These calculated values have been blurred a little, so none is exact.

The approximate r²SCAN data give the association energy for (Hf_Y-H_i) (q = +2) formed from Hf_Y (q = +1) + H_i (q = +1) (energy cost of separating the pair) for Hf on Y's site next to interstitial H in cubic Y2O3 (Ia-3) as -0.10 eV.
Our approximate PBE0 estimate of the association energy for (F_O-Zr_Sc) (q = 0) formed from F_O (q = +1) + Zr_Sc (q = -1) (energy cost of separating the pair) for the zirconium-fluorine pair (Zr_Sc–F_O) in cubic Sc2O3 is about 0.6 eV.
Estimated association energy for (Mg_Al-Zr_Al) (q = +1) formed from Mg_Al (q = 0) + Zr_Al (q = +1) (energy cost of separating the pair) for the zirconium-magnesium pair (Zr_Al–Mg_Al) in AlN (approximate HSE): about -0.08 eV.
What does approximate HSE give for the association energy for Fermi level in the middle of the gap (energy cost of separating the pair) of the tin-hafnium pair (Sn_Ga–Hf_In) in InGaZnO4 (P2/m, monoclinic, ordered alloy) (remark: Hf_In–Sn_Ga(+2) can rearrange into a lower defect)? 0.01 eV.
Within approximate HSE, the association energy for (Al_Ga-B_Ga) (q = 0) formed from Al_Ga (q = 0) + B_Ga (q = 0) (energy cost of separating the pair) for the boron-aluminum pair (B_Ga–Al_Ga) in GaN comes to about 0.3 eV.
We report the approximate HSE association energy for (Ti_Al-Zr_Al) (q = -1) formed from Ti_Al (q = -1) + Zr_Al (q = 0) (energy cost of separating the pair) for the zirconium-titanium pair (Zr_Al–Ti_Al) in corundum (Al2O3) as 1.1 eV.
According to approximate HSE, the association energy for Fermi level at the conduction band minimum (energy cost of separating the pair) for the sodium-indium pair (Na_Cd–In_Cd) in CdTe equals about 0.36 eV.
In the approximate r²SCAN description of Sn on Ga's site next to a vacancy of Ga in beta-Ga2O3 (C2/m) (remark: Sn_Ga–v_Ga can rearrange into a lower defect; v_Ga can rearrange into a lower defect), the association energy for (Sn_Ga-Vac_Ga) (q = -2) formed from Sn_Ga (q = +1) + Vac_Ga (q = -3) (energy cost of separating the pair) is about 1.82 eV.
[approximate r²SCAN] The association energy for (Mg_Zn-Vac_Zn) (q = +1) formed from Mg_Zn (q = 0) + Vac_Zn (q = +1) (energy cost of separating the pair) for the vacancy-magnesium pair (Vac_Zn–Mg_Zn) in ZnO is about 0.16 eV.
Within the approximate HSE approximation, the association energy for Fermi level in the middle of the gap (energy cost of separating the pair) for the calcium-calcium pair (Ca_Y–Ca_Y) in C-type Y2O3 takes the value about -0.35 eV.
The table lists the approximate HSE association energy for (Ba_Hf-Li_i) (q = +1) formed from Ba_Hf (q = 0) + Li_i (q = +1) (energy cost of separating the pair) for the lithium-barium pair (Li_i–Ba_Hf) in monoclinic HfO2 (remark: the host may rearrange around Ba_Hf–Li_i(+1); the host may rearrange around Ba_Hf(0)) as about 0.2 eV.
Method: approximate HSE; property: association energy for Fermi level in the middle of the gap (energy cost of separating the pair); structure: B on Si's site next to Ge on Si's site in diamond cubic Si (Fd-3m); value: about 0.3 eV.
Density functional theory with approximate HSE puts the association energy for (C_Al-Si_Al) (q = -1) formed from C_Al (q = -2) + Si_Al (q = +1) (energy cost of separating the pair) for the silicon-carbon pair (Si_Al–C_Al) in α-Al2O3 (R-3c, rhombohedral) (remark: the host may rearrange around C_Al(-2)) at 1.57 eV.
Going by approximate HSE, the association energy for Fermi level in the middle of the gap (energy cost of separating the pair) for the beryllium-aluminum pair (Be_Si–Al_Si) in 4H-SiC should be -0.8 eV.
When the tin-magnesium pair (Sn_Si–Mg_Si) in alpha-quartz SiO2 (P3221, trigonal) (remark: the host may rearrange around Mg_Si–Sn_Si(+2); the host may rearrange around Mg_Si(+1); a lower state of Mg_Si(+1) may be missing) is treated with approximate HSE, the association energy for (Mg_Si-Sn_Si) (q = +2) formed from Mg_Si (q = +1) + Sn_Si (q = 0) + h⁺ (energy cost of separating the pair) is 0.66 eV.
For B on Si's site next to interstitial H in diamond cubic Si (Fd-3m), the association energy for Fermi level in the middle of the gap (energy cost of separating the pair) expected from approximate HSE is about 1.02 eV.
Applied to the hydrogen-tungsten pair (H_i–W_Hf) in ordered Hf0.5Zr0.5O2 (Pc, monoclinic, ordered alloy) (remark: some electrons of W_Hf–H_i(-5) may be the host's own; W_Hf–H_i(-5) may not be converged; the host may rearrange around W_Hf–H_i(-5); some electrons of W_Hf(-6) may be the host's own; W_Hf(-6) may not be converged; the host may rearrange around W_Hf(-6)), approximate HSE gives the association energy for Fermi level at the conduction band minimum (energy cost of separating the pair) as about -0.11 eV.
